Estimated by a model fitted to DFT

With surrogate r2SCAN+rVV10, we obtain for PrHg(110) (Pm3̄m) on top of PrAlO₃(112̄0) (R3̄c) (remark: this method failed a lab check: work of separation) a work of separation W_sep of 1.83 J/m2.
Calculations on CoGa₃(100) (P4₂/mnm) on top of AgScO₂(011̄2) (R3̄m) with surrogate r2SCAN+rVV10 (remark: this method failed a lab check: work of separation) yield a work of separation W_sep of 1.25 J/m2.
With surrogate r2SCAN+rVV10, we obtain for the NiSi₂(110)/Ta(110) interface (remark: this method has passed no lab check, and failed one on pairs that react) a work of separation W_sep of 4.09 J/m2.
With surrogate r2SCAN+rVV10, we obtain for TiW(100) (Fd3̄m) [bcc (100)] on top of YNiBi(100) (F4̄3m) (remark: this method failed a lab check: work of separation) a work of separation W_sep of 2.84 J/m2.
With surrogate r2SCAN+rVV10, we obtain for LuIr₂(100) (Fd3̄m) on top of InF₃(101̄4) (R3̄c) (remark: this method failed a lab check: work of separation) a work of separation W_sep of 3.55 J/m2.
Calculations on Sr₃V₂O₈(011̄2) (R3̄m) on top of ZnAl₂O₄(100) (Fd3̄m) with surrogate r2SCAN+rVV10 yield a work of separation W_sep of 1.61 J/m2.
With surrogate r2SCAN+rVV10, we obtain for Ag₂F(011̄1) (P3̄m1) on top of HoS(100) (Fm3̄m) a work of separation W_sep of 2.18 J/m2.
With surrogate r2SCAN+rVV10, we obtain for CrI₃(0001) (R3̄) on top of SrF₂(111) (Fm3̄m) a work of separation W_sep of 0.21 J/m2.
With surrogate r2SCAN+rVV10, we obtain for Mg(101̄0) (P6₃/mmc) on top of CuAu(110) (P4/mmm) a work of separation W_sep of 2.56 J/m2.
Calculations on PtSi(100) (Pnma) on top of V₂O₅(001) (P2₁/m) with surrogate r2SCAN+rVV10 (remark: this method failed a lab check: work of separation) yield a work of separation W_sep of 1.64 J/m2.
Calculations on TmAu(100) (Pm3̄m) on top of TaN(100) (Fm3̄m) with surrogate r2SCAN+rVV10 yield a work of separation W_sep of 2.56 J/m2.
Calculations on Fm-3m Co(100) on Pnma BaCO3(101) with surrogate r2SCAN+rVV10 (remark: this method failed a lab check: work of separation) yield a work of separation W_sep of 0.46 J/m2.
Calculations on Ni₂B(101) (I4/mcm) on top of CsPbBr₃(010) (Pnma) with surrogate r2SCAN+rVV10 (remark: this method failed a lab check: work of separation) yield a work of separation W_sep of 1.17 J/m2.
With surrogate r2SCAN+rVV10, we obtain for Pnma GdAlO3(100) on R-3c GaF3(01-12) a work of separation W_sep of 2.11 J/m2.
With surrogate r2SCAN+rVV10, we obtain for LaOF(100) (P4/nmm) on top of RuSe₂(100) (Pa3̄) a work of separation W_sep of 0.64 J/m2.
With surrogate r2SCAN+rVV10, we obtain for I4/mmm TiAl3(001) on P213 ZrOS(100) (remark: this method failed a lab check: work of separation) a work of separation W_sep of 2.04 J/m2.
Calculations on ScB₂(112̄0) (P6/mmm) on top of Ag₂ZnSnS₄(001) (I4̄2m) with surrogate r2SCAN+rVV10 (remark: this method failed a lab check: work of separation) yield a work of separation W_sep of 1.72 J/m2.
With surrogate r2SCAN+rVV10, we obtain for Pnnm CuSe2(010) on R-3m GeSb2Te4(0001) (remark: this method failed a lab check: work of separation) a work of separation W_sep of 0.32 J/m2.
Calculations on PtF₄(110) (Fdd2) on top of Ag₂ZnSiO₄(010) (Pc) with surrogate r2SCAN+rVV10 yield a work of separation W_sep of 1.49 J/m2.
Calculations on GaSe(0001) (P6₃/mmc) on top of Si(100) (Fd3̄m) with surrogate r2SCAN+rVV10 yield a work of separation W_sep of 0.34 J/m2.
With surrogate r2SCAN+rVV10, we obtain for Co₂MnSi(110) (Fm3̄m) on top of PrScO₃(100) (Pnma) (remark: this method failed a lab check: work of separation) a work of separation W_sep of 1.78 J/m2.
With surrogate r2SCAN+rVV10, we obtain for Pm-3m RuAl(100) on P6422 TaSi2(0001) a work of separation W_sep of 5.98 J/m2.
Calculations on NbRu(101) (P4/mmm) on top of Co₂MnSi(111) (Fm3̄m) with surrogate r2SCAN+rVV10 yield a work of separation W_sep of 4.51 J/m2.
Calculations on CuTe(001) (Pmmn) on top of Ta₂C(0001) (P3̄m1) with surrogate r2SCAN+rVV10 yield a work of separation W_sep of 1.99 J/m2.